Values estimated by a neural network for real and hypothetical materials:

Within an ML model of a learned potential, amorphous SiScON (26.6 at.% Si, 10.9 at.% Sc, 48.8 at.% O and 13.8 at.% N) is found to have a specific mass of 2.81 g/cc.
amorphous silicon tantalum scandium oxide (Si0.74Ta0.23Sc0.03O2.1) was studied in an ML model of a learned potential, where its specific mass equals 3.34 g/cc.
Within an ML model of a learned potential, amorphous Ti48Si38Sr14 oxide is found to have a specific mass of 3.45 g/cc.
Within an ML model of a learned potential, amorphous SiMgON (33.2 at.% Si, 6.3 at.% Mg, 36.3 at.% O and 24.2 at.% N) is found to have a specific mass of 2.68 g/cc.
Within an ML model of a learned potential, amorphous Si-Se-As-Ge (22 at.% Se, 13 at.% As and 9 at.% Ge, balance Si) is found to have a specific mass of 3.71 g/cc.
amorphous Si-Mg-O (cation ratio Si:Mg = 77:23) was studied in an ML model of a learned potential, where its specific mass equals 2.32 g/cc.
Within an ML model of a learned potential, amorphous As72Y28 oxide is found to have a specific mass of 4.06 g/cc.
Within an ML model of a learned potential, amorphous Si-Al-Mg-O (cation ratio Si:Al:Mg = 76:14:10) is found to have a specific mass of 2.29 g/cc.
Within an ML model of a learned potential, amorphous Te-Sb-Ga (19 at.% Sb and 6 at.% Ga, balance Te) is found to have a specific mass of 5.92 g/cc.
Within an ML model of a learned potential, amorphous GeScAlON (23.5 at.% Ge, 9.5 at.% Sc, 4.9 at.% Al, 49.1 at.% O and 13 at.% N) is found to have a specific mass of 3.82 g/cc.
amorphous SiAlTiON (24.4 at.% Si, 10.9 at.% Al, 1.1 at.% Ti, 55.9 at.% O and 7.6 at.% N) was studied in an ML model of a learned potential, where its specific mass equals 2.48 g/cc.
amorphous S-Te-Sb-As (9 at.% Te, 5 at.% Sb and 5 at.% As, balance S) was studied in an ML model of a learned potential, where its specific mass equals 2.79 g/cc.
Within an ML model of a learned potential, amorphous Si-Se-Ge (24 at.% Se and 11 at.% Ge, balance Si) is found to have a specific mass of 3.58 g/cc.
amorphous SiMgON (24.8 at.% Si, 15.2 at.% Mg, 50.4 at.% O and 9.6 at.% N) was studied in an ML model of a learned potential, where its specific mass equals 2.63 g/cc.
Within an ML model of a learned potential, amorphous Se-Te-Ge (19 at.% Te and 15 at.% Ge, balance Se) is found to have a specific mass of 4.40 g/cc.
amorphous As86Mg14 oxide was studied in an ML model of a learned potential, where its specific mass equals 3.48 g/cc.